Output of a DFT surrogate for possibly hypothetical materials (not first-principles results).

compound & symmetry & case & method & remark & result \\
\hline
Ba3SiS5 & Pnma & Cl on S's site & an ML model of the study of a defect (r2SCAN+rVV10, against HSE06's band edges) & further charges may be stable & formation energy of the defect with the Fermi level at mid-gap, under growth conditions that favour it 0.50 eV \\
Na3Fe2Se4 & Pnma & interstitial Se, in the growth that favours it most & ML-r2SCAN with HSE06 band edges & further charges may be stable & E_form (EF at midgap) 0.95 eV \\
BaMgO2 & P3_121 & point defect H_i & an ML model of the study of a defect (r2SCAN, against HSE06's band edges) & further charges may be stable & formation energy of the defect with the Fermi level at mid-gap, under growth conditions that favour it 0.81 eV \\
Sr6CaHf(BO3)6 & R-3 & point defect Be_B, growth conditions most conducive to defect formation & ML-r2SCAN with HSE06 band edges & further charges may be stable & E_form (EF at midgap) 0.56 eV \\
dicalcium stannate (Ca2SnO4) & Cmce & point defect V_Ca, growth conditions most conducive to defect formation & ML-r2SCAN with HSE06 band edges & further charges may be stable & E_form (EF at midgap) 1.96 eV \\
zinc monosulfide (ZnS) & P3m1 & point defect I_S, growth conditions most conducive to defect formation & ML-r2SCAN with HSE06 band edges & further charges may be stable & E_form (EF at midgap) 1.10 eV \\
BaLa2MgSe5 & Pnma & point defect V_Ba, growth conditions most conducive to defect formation & ML-r2SCAN+rVV10 with HSE06 band edges & further charges may be stable & E_form (EF at midgap) 0.94 eV \\
Au2In2Se3S & C2 & point defect Ba_Au, growth conditions most conducive to defect formation & ML-r2SCAN with HSE06 band edges & further charges may be stable & E_form (EF at midgap) 1.61 eV \\
zirconium(IV) oxide (ZrO2) & Pca2_1 & point defect Ga_Zr & an ML model of the study of a defect (r2SCAN, against HSE06's band edges) & further charges may be stable & formation energy of the defect with the Fermi level at mid-gap, under growth conditions that favour it 0.73 eV \\
zinc metagermanate (ZnGeO3) & I4_1/a & point defect Ga_Ge, growth conditions most conducive to defect formation & ML-r2SCAN with HSE06 band edges & further charges may be stable & E_form (EF at midgap) 1.08 eV \\
CdZnTeS & P3m1 & Li on Zn's site, in the growth that favours it most & ML-r2SCAN with HSE06 band edges & further charges may be stable & E_form (EF at midgap) -0.16 eV \\
HgZn2Te2S & Cmc21 & N on S's site, in the growth that favours it most & ML-r2SCAN+rVV10 with HSE06 band edges & further charges may be stable & E_form (EF at midgap) 2.47 eV \\
Ba4Sr2Pt3F18 & P21 & Sc on Pt's site, in the growth that favours it most & ML-r2SCAN with HSE06 band edges & further charges may be stable & E_form (EF at midgap) 2.22 eV \\
GaAl3P4 & P-43m & Cr on Al's site & an ML model of the study of a defect (r2SCAN, against HSE06's band edges) & further charges may be stable & formation energy of the defect with the Fermi level at mid-gap, under growth conditions that favour it 1.62 eV \\
carborundum (SiC) & F-43m & point defect As_Si, growth conditions most conducive to defect formation & ML-r2SCAN with HSE06 band edges & further charges may be stable & E_form (EF at midgap) 1.05 eV \\
AgInSi2O6 & C2/c & point defect Zr_Si & an ML model of the study of a defect (r2SCAN, against HSE06's band edges, with one trapped carrier's self-interaction removed) & further charges may be stable & formation energy of the defect with the Fermi level at mid-gap, under growth conditions that favour it 1.82 eV \\
ordered Ga2Te1.5Se1.5 & Cc & point defect Sb_Se, growth conditions most conducive to defect formation & ML-r2SCAN with HSE06 band edges & further charges may be stable & E_form (EF at midgap) 0.79 eV \\
NaLaGa4S8 & Fddd & Ni on Na's site, in the growth that favours it most & ML-r2SCAN with HSE06 band edges & further charges may be stable & E_form (EF at midgap) 0.93 eV \\
Ca7MgZr12O32 & Cm & point defect O_i, growth conditions most conducive to defect formation & ML-r2SCAN with HSE06 band edges & further charges may be stable & E_form (EF at midgap) 0.98 eV \\
Li8TaNb7O24 & R3 & point defect Sm_Ta & an ML model of the study of a defect (r2SCAN, against HSE06's band edges, with one trapped carrier's self-interaction removed) & further charges may be stable & formation energy of the defect with the Fermi level at mid-gap, under growth conditions that favour it 2.53 eV \\
cubic gadolinium digermanate & - & point defect Fe_Gd, growth conditions most conducive to defect formation & ML-r2SCAN with HSE06 band edges & further charges may be stable & E_form (EF at midgap) 0.87 eV \\
strontium tungsten oxide (SrWO4) & P4/nbm & point defect Na_Sr, growth conditions most conducive to defect formation & ML-r2SCAN with HSE06 band edges & further charges may be stable & E_form (EF at midgap) 0.49 eV \\
Sr3SiO & Pnma & Br on O's site, in the growth that favours it most & ML-r2SCAN+rVV10 with HSE06 band edges & further charges may be stable & E_form (EF at midgap) 1.87 eV \\
Ag2Al2Se3S & C2 & interstitial H & an ML model of the study of a defect (r2SCAN, against HSE06's band edges) & further charges may be stable & formation energy of the defect with the Fermi level at mid-gap, under growth conditions that favour it 1.67 eV \\
BaLu2S4 & Cmcm & point defect S_Ba, growth conditions most conducive to defect formation & ML-r2SCAN with HSE06 band edges & further charges may be stable & E_form (EF at midgap) 1.52 eV \\
aluminium nitride (AlN) & P6_3mc & point defect Be_Al, growth conditions most conducive to defect formation & ML-r2SCAN with HSE06 band edges & further charges may be stable & E_form (EF at midgap) 1.05 eV \\
ordered Zr0.5Ti0.5O2 & P2/c & point defect Mn_Zr, growth conditions most conducive to defect formation & ML-r2SCAN with HSE06 band edges & further charges may be stable & E_form (EF at midgap) 1.34 eV \\
dimagnesium diphosphate (Mg2P2O7) & C2/m & point defect Cl_O, growth conditions most conducive to defect formation & ML-r2SCAN with HSE06 band edges & further charges may be stable & E_form (EF at midgap) 2.30 eV \\
indium monophosphide (InP) & P6_3mc & point defect H_i & an ML model of the study of a defect (r2SCAN+rVV10, against HSE06's band edges) & further charges may be stable & formation energy of the defect with the Fermi level at mid-gap, under growth conditions that favour it 1.73 eV \\
LaV3O9 & P2_1/m & point defect W_V & an ML model of the study of a defect (r2SCAN, against HSE06's band edges) & further charges may be stable & formation energy of the defect with the Fermi level at mid-gap, under growth conditions that favour it 0.22 eV \\
Ag2CuZn3Ga2S8 & P1 & point defect V_Cu, growth conditions most conducive to defect formation & ML-r2SCAN with HSE06 band edges & further charges may be stable & E_form (EF at midgap) 0.74 eV \\
Bi2Te2S & R-3m & point defect Te_Bi, growth conditions most conducive to defect formation & ML-r2SCAN+rVV10 with HSE06 band edges & further charges may be stable & E_form (EF at midgap) 0.49 eV \\